Estimates, from a fitted model

For each compound: ML-estimated formation enthalpy [eV atom⁻¹]; ML-estimated modulus of compression [GPa]; ML-estimated Debye temperature [K]
intermetallic Al0.92In0.08Pt2: -0.86 225 282
intermetallic Sc5Al3: -0.48 78 422
Cu8GeTe6: -0.14 57 211
ZnSb2Cl12 (#2): -0.94 10.1 148
Tb11Hg4: -0.35 53 163
intermetallic Ca7In2Ni9: -0.24 64 278
ytterbium aluminum ruthenium sulfide Yb3Al5RuS14: -1.52 61 309
CsIBr2: -1.17 8.8 103